# Values estimated by a neural network for known or invented materials

ML-r²SCAN+rVV10 predicts that amorphous tin-germanium-selenium (25 at.% Sn, 13 at.% Ge and 62 at.% Se) (remark: a learned potential made the glass) has a formation energy relative to the pure elements of -0.25 eV per atom.
ML-r²SCAN+U gives NiY2O4 in Imma (remark: without LO-TO splitting) a maximum zone-center phonon frequency (no LO-TO splitting) of 649 cm-1.
ML-r²SCAN+U+rVV10 predicts that a (1 0 -1)-oriented surface of LaCuO2 in P21/m has a VBM depth below vacuum of 4.41 eV.
ML-r²SCAN gives LaMnCu2 in Cmcm a modulus of elasticity in shear of 25.5 GPa.